Neural-network predictions for real and hypothetical materials:

When Tl2AsPuSe4 (P2/m) is calculated with ML-r2SCAN+rVV10, the enthalpy of formation is -0.78 eV per atom.
We ran ML-r2SCAN+rVV10 with HSE06 band edges on I-42d AgInSe2(103) on P-31m SrSb2O6(10-11) and found that its band offset VBM(film) − VBM(substrate) is 3.18 eV.
When zirconium nickel silicide (Zr2Ni2Si3) (Cmcm) is calculated with ML-DFT (r2SCAN), the plasma energy ħω_p is 2.35 eV.
When the (001) surface of samarium cobalt nitride (SmCo2N2) (P4/nmm) is calculated with ML-DFT (r2SCAN), the N adsorption energy (r2SCAN) is 0.33 eV.
We ran ML-r2SCAN+rVV10 with HSE06 band edges on the Pd (111)–MgO (001) interface and found that its electron barrier height is 4.13 eV.
When an InGaP (In fraction 0.5)/In0.5Ga0.5As0.5P0.5 heterostructure, pseudomorphic on GaAs(001) is calculated with ML-HSE06+SOC (remark: this method failed a lab check), the band offset CBM(second layer) − CBM(first layer) is -0.27 eV.
When 3C-SiC (110) with a Fe3Ga overlayer is calculated with ML-DFT (r2SCAN), the interface energy per unit area is 3.12 J m⁻².
When yttrium scandium arsenide (Y3ScAs4) (Cmmm) is calculated with ML-r2SCAN+rVV10, the plasma energy ħω_p is 1.86 eV.
When Mg3In2GaAs3Se3 (Pm) is calculated with ML-DFT (r2SCAN), the bulk modulus is 53 GPa.
When ordered Sr0.5Ca0.5Ag2Pt (Cmmm) is calculated with ML-DFT (r2SCAN), the plasma energy ħω_p is 4.44 eV.
We ran ML-DFT (r2SCAN) on La2ZrBe4 (R-3m) and found that its bulk modulus is 55 GPa.
We ran ML-r2SCAN+rVV10 on AlH6C5NF6 (10-1) (P2_1/c) and found that its surface energy per unit area is 0.28 J m⁻².
We ran ML-r2SCAN+rVV10 with HSE06 band edges on the Ag (111)–YPO4 (100) interface and found that its electron barrier height is 3.57 eV.
We ran ML-r2SCAN+rVV10 on single-layer antimonene in contact with CoSi2 (110) and found that its energy per unit area to separate the interface into unrelaxed slabs is 1.36 J m⁻².
When a Mn-on-Se antisite defect in MnGe2Se4 (Ama2) is calculated with ML-r2SCAN with HSE06 band edges (remark: further charges may be stable), the trap level Et − Ev (+/0) is 0.69 eV.
When hafnium telluride (HfTe) (P-62m) is calculated with ML-r2SCAN, quasi-harmonic to first order, the average linear CTE at 300 K (r2SCAN) is 9.2 10⁻⁶/K.
When the (10-1) surface of PbHf7O15 (P21) (from the bulk band edges) is calculated with ML-DFT (r2SCAN), the IP is 5.84 eV.
When HfTe4 (P4/mcc) is calculated with ML-DFT (r2SCAN), the intrinsic resistivity at 300 K is 81 micro-ohm cm.
We ran ML-r2SCAN+U on Na4Al3Ge3O12(OH) (R3c) and found that its enthalpy of formation is -2.38 eV per atom.
We ran ML-hybrid DFT (HSE06) on GeH24C7O8 (P-1) and found that its high-frequency dielectric constant is 2.29.
When vacancy-mediated Se self-diffusion in Al4GeSe2 (R-3m) (ion charge: -2, path: the easiest) is calculated with ML-r2SCAN+rVV10 on a learned potential's paths, the migration barrier is 1.51 eV.
We ran ML-DFT (r2SCAN) on the (100) surface of Nb2CrRu intermetallic (Fm-3m) and found that its surface energy per unit area is 3.04 J m⁻².
When a neutral V vacancy in VSiS3 (R-3) (V-rich) is calculated with ML-r2SCAN+rVV10, the formation energy is 3.78 eV.
When Im-3m Fe(110) on Pnma Ir2Si(001) is calculated with ML-r2SCAN+rVV10 (remark: this method failed a lab check), the separation work is 4.86 J m⁻².